ML-r2SCAN meta-GGA gives amorphous Si72Ti16Ta12 oxide (remark: a learned potential made the glass) an estimated band gap including tail states of 3.71 eV.
ML-HSE06 with spin–orbit coupling gives the junction between Ga<sub>0.875</sub>In<sub>0.125</sub>As and Al<sub>0.0625</sub>Ga<sub>0.9375</sub>As<sub>0.75</sub>P<sub>0.25</sub>, pseudomorphic on InP(001) (remark: this method failed a lab check) a ΔE<sub>c</sub> (second layer relative to the first layer) of 0.28 eV.
ML-r2SCAN meta-GGA predicts that Pd<sub>3</sub>Ba/a-ZrO<sub>2</sub>, with 4.5 O/nm² at the interface (remark: a learned potential made the glass; this method failed a lab check) has a metal gate effective work function of 4.58 eV.
ML-r²SCAN+rVV10 gives a dilute Cu solute in As [R-3m] a heat of solution ΔH<sub>sol</sub> from the pure element of 0.91 eV.
ML-r²SCAN with HSE06 band edges predicts that VCoSi on F-terminated diamond(110) (remark: this method failed a lab check) has a φ<sub>Bn</sub> of 1.15 eV.
ML-r²SCAN and HSE06 gives Ag1 Be2 Ga1 Se4 [I-42m, No. 121] a high-frequency relative permittivity of 6.34.
ML-r²SCAN+rVV10 with HSE06 band edges predicts that cubic SrSe(100) on monoclinic ZnV<sub>2</sub>O<sub>6</sub>(201) has a ΔE<sub>v</sub> (film relative to the substrate) of 2.88 eV.
ML-r2SCAN meta-GGA gives Zn/a-HfO<sub>2</sub> (remark: a learned potential made the glass) a work of adhesion W<sub>ad</sub> for rigid separation of 0.84 J/m2.
ML-r2SCAN meta-GGA gives a neutral Lu vacancy in LuCo3 [Pm-3m] (Lu-rich) a formation energy of 2.07 eV.
ML-r²SCAN+rVV10 with HSE06 band edges gives cubic Fe<sub>4</sub>N(111) on top of wurtzite-stannite Cu<sub>2</sub>MgSiSe<sub>4</sub>(110) (remark: this method failed a lab check) a φ<sub>Bn</sub> of 0.97 eV.
ML-r2SCAN meta-GGA predicts that IrPS [Pca2<sub>1</sub>] (at a temperature of 300 K) has a lattice contribution to thermal conductivity in the isotopically pure limit of 48 W m⁻¹ K⁻¹.
ML-r2SCAN meta-GGA gives BaMo/a-SiO<sub>2</sub> (remark: a learned potential made the glass; this method failed a lab check) a metal gate effective work function of 2.84 eV.
ML-r²SCAN+rVV10 with HSE06 band edges predicts that TiO<sub>2</sub>(101) [I4<sub>1</sub>/amd] on orthorhombic Cs<sub>2</sub>Se<sub>3</sub>(100) has a ΔE<sub>v</sub> (film relative to the substrate) of -2.82 eV.
ML-r2SCAN meta-GGA gives a (21-32)-oriented surface of Sr<sub>3</sub>Y<sub>2</sub>Si<sub>3</sub> [P6<sub>3</sub>/mcm] a work function Φ of 2.76 eV.
ML-r²SCAN+D4 predicts that a (0001)-oriented surface of ordered Sc<sub>0.75</sub>Al<sub>0.25</sub>N [P6<sub>3</sub>mc] has a surface energy per unit area of 1.75 J/m2.
ML-r²SCAN, with HSE06's ε∞ predicts that Co<sub>2</sub>VO<sub>5</sub> [C2/c] has a static relative permittivity of 13.7.
ML-r²SCAN with hybrid band edges predicts that a GaN channel with an a-Hf<sub>0.8</sub>Ba<sub>0.2</sub>O<sub>1.8</sub> dielectric (remark: a learned potential made the glass; this method failed a lab check) has a ΔE<sub>c</sub> (insulator relative to the semiconductor) of 1.99 eV.
ML-RPBE predicts that a (1 1 0)-oriented surface of Zr<sub>2</sub>ReOs [Fm-3m] has an E<sub>ads</sub>(H) from RPBE of -1.10 eV.
ML-r2SCAN meta-GGA predicts that a (10-11)-oriented surface of Rb<sub>2</sub>Si<sub>4</sub>O<sub>9</sub> [P-62m] has an ionization potential of 4.94 eV.
ML-r²SCAN+rVV10 gives Dy<sub>3</sub>B<sub>5</sub>O<sub>12</sub> [Pnma] an effective mass of holes of 6.2 m₀.
ML-HSE06 hybrid DFT gives Mg<sub>9</sub>Zn<sub>2</sub>CdTeS<sub>11</sub> [I-42m] a high-frequency relative permittivity of 4.25.
ML-r²SCAN+rVV10 predicts that amorphous Zn<sub>0.45</sub>Ge<sub>0.3</sub>Zr<sub>0.25</sub>O<sub>1.55</sub> (remark: a learned potential made the glass) has a Young's modulus (Y) of 96 GPa.
ML-r2SCAN meta-GGA gives Tb<sub>4</sub>YN<sub>3</sub> [R-3m] an unscreened plasma frequency of 2.62 eV.
ML-HSE06 with spin–orbit coupling predicts that the junction between InP and GaP<sub>0.625</sub>As<sub>0.375</sub>, pseudomorphic on Al<sub>0.75</sub>Ga<sub>0.25</sub>P(001) (remark: this method failed a lab check) has a ΔE<sub>v</sub> (first layer relative to the second layer) of 0.12 eV.
ML-r²SCAN+rVV10 gives Rb<sub>2</sub>NaYF<sub>6</sub> [P2<sub>1</sub>/c] an incompressibility of 41.5 GPa.
ML-r2SCAN meta-GGA predicts that Y2Mg11Fe3Ru5 [Imma] has an incompressibility of 83 GPa.
ML-r2SCAN meta-GGA gives TlCoH2F8 [C2/m] an effective mass of holes of 5.6 m₀.
ML-r²SCAN+rVV10 gives amorphous Si31C37H29O3 at 2.116 g/cm³ (remark: a learned potential made the glass) a Young's modulus (Y) of 131 GPa.
ML-r2SCAN meta-GGA gives Ti<sub>5</sub>NbMn<sub>4</sub> [P4/mmm] a modulus of elasticity in shear of 46.2 GPa.
ML-r²SCAN+U+rVV10 gives Am4Pb4I9Br3 [P321] an electron effective mass of 0.49 m₀.
ML-r²SCAN+rVV10 with HSE06 band edges predicts that bcc Ta(110) on top of tetragonal Ba<sub>2</sub>PbO<sub>4</sub>(001) (remark: this method failed a lab check) has a φ<sub>Bn</sub> of -0.32 eV.
ML-r²SCAN+rVV10 gives VTcN<sub>4</sub>H<sub>4</sub> [Pmma] an incompressibility of 82 GPa.